Surrogate-model predictions for real and hypothetical materials.

1. YPdAuIn intermetallic in #216, (211) facet: ML-r2SCAN meta-GGA r2SCAN-calculated hydrogen adsorption energy ΔE_H -0.37 eV
2. Hf₂Ag₂N (hafnium silver nitride) in #166, (10-11) facet: ML-r2SCAN meta-GGA r2SCAN-calculated fluorine adsorption energy ΔE_F -2.67 eV
3. SrCa₃SnSi (strontium calcium tin silicide) in #166, (0001) facet: an ML model of the study of adsorption in HSE06 (starting from r2SCAN's structures) adsorption energy E_ads of O at the HSE06 level -0.39 eV
4. TaTe₅ (tantalum telluride) in #63, (010) facet: ML-r2SCAN meta-GGA r2SCAN-calculated oxygen adsorption energy ΔE_O 1.69 eV